This document contains no calculations or measurements, only machine-learned estimates of what each named method would give. Some random noise has been added.

For a single Cl interstitial at the interface of ErSi (CrB type) on Si(110) (remark: an idealized interface), the estimated r2SCAN segregation energy is -4.3 eV.
Result for an interface holding 13.0 atoms/nm² of Cl between Re(0001) and Ta-ended Ta2B(001) (CuAl2 structure) (remark: not checked against measurements), estimated r2SCAN level, relaxed separation energy per unit area: about 1.23 J/m².
With exchange and correlation described by estimated HSE06, the defect-pair binding energy (all species neutral, positive for attraction) for WS2 (P63/mmc) with a single N atom replacing S sitting right next to one Si atom in place of a host W atom is about 0.28 eV.
The value we adopt for the estimated r2SCAN segregation energy per dopant atom of one Mn atom in an interstitial position located at the Si(001)/Be5Au boundary (remark: an idealized interface) is -1.7 eV.
Here the neutral-pair binding energy for the W_Si substitutional defect as a nearest neighbour of Zn at an interstitial site in silicon is given by estimated HSE06 as 1.5 eV.
In the estimated HSE06 description of a single Ga3TeV defect in Si (Fd-3m), the total complex binding energy (summed formation energies of the neutral constituents minus that of the neutral cluster) is 6.8 eV.
In estimated r2SCAN, the segregation energy (minimum dopant energy over interface sites minus its energy within the semiconductor) associated with a single P atom replacing Si at an interface site in the Gd3Si5 (AlB2 type with ordered vacancies)/SiGe(001) stack (remark: an idealized interface) is about -1.8 eV.
The separation energy per unit area (after relaxation, impurity kept on the side that minimizes the energy) for Re(0001) bonded to TaN-ended TaN(11-21) (ε-TaN structure) with 12.4 atoms/nm² of C in between (remark: not checked against measurements), according to estimated r2SCAN, is about 3.25 J/m².
In estimated r2SCAN, the solute segregation energy (energy with the dopant at its preferred interface site less that with it in the semiconductor) associated with substitutional C on the Si site at the interface between WNi4 and Si(110) (remark: an idealized interface) is about -1.3 eV.
Within estimated HSE06, the binding energy (cost of moving the two defects far apart, all species neutral) for the O_i defect adjacent to one H atom in place of a host Ge atom in SiGe (F-43m) comes to about 1.97 eV.
Question: For interstitial Fe paired with an interstitial Al atom at nearest-neighbour distance in bulk hexagonal BN, what is the binding energy (energy released when two neutral defects form a neutral pair) in estimated HSE06? Answer: 3.10 eV.
For the Mg2AsV complex in Ge, the estimated HSE06 overall cluster binding energy (all species neutral, positive when more stable than the fully separated parts) is 4.0 eV.
Evaluating the interfacial segregation energy for substitutional P on the Si site at the junction of V3Ge (relaxed from COD 1538974) and Si(110) (remark: an idealized interface) with estimated r2SCAN gives -1.0 eV.
The estimated HSE06 data give the pair dissociation energy (energy needed to split the neutral pair into isolated neutral defects) for Re occupying one Sr site adjacent to Au substituting for Ti in tetragonal SrTiO3 as 3.2 eV.
For reference, the estimated HSE06 neutral binding energy (referenced to the two isolated neutral defects, positive if pairing is favoured) for Sb at a site normally held by Si in the first coordination shell of a single Sb atom replacing Si in silicon is 0.5 eV.
Estimated HSE06 puts the binding energy (cost of moving the two defects far apart, all species neutral) for the first-neighbour pair formed by a single N atom replacing O and the F_i defect in HfZrO4 (Pc) at 0.6 eV.
